## tetragonal CuGa$_{2}$AsS$_{2}$ (I$\bar{4}$m2, No. 119), N$_\text{S}$ center
ML-HSE06 results
remark: further charges may be stable
(0/-) acceptor level above the valence band: 0.48 eV

## orthorhombic ordered Ga$_{0.2}$Al$_{0.8}$P (Imm2, No. 44), Cr$_\text{Ga}$ center
ML-r2SCAN with HSE06 band edges results
remark: further charges may be stable
(0/-) acceptor level above the valence band: 1.53 eV

## orthorhombic NaCaBN$_{2}$ (Pnma, No. 62), N$_\text{i}$ center
ML-HSE06 results
remark: further charges may be stable
(0/-) acceptor level above the valence band: 1.86 eV

## Cs2SeS2 (P21/c), N on Se's site
ML-r2SCAN+rVV10 with HSE06 band edges results
remark: further charges may be stable
(0/-) acceptor level above the valence band: 1.80 eV